Estimates, from a fitted model

It is well established that the ML-estimated ionization potential of CsNa2As is 2.65 eV.